{"compound": "CsIrTe₂", "space_group": "R3̄m, no. 166", "method": "ML-DFT-HSE06", "high-frequency dielectric constant": 9.5}
{"compound": "melt-quenched amorphous SiSbSe (atomic ratio Si:Sb:Se = 24:23:53)", "method": "ML-r²SCAN+rVV10", "remark": "a learned potential made the glass", "dens. [g/cm^3]": 4.12}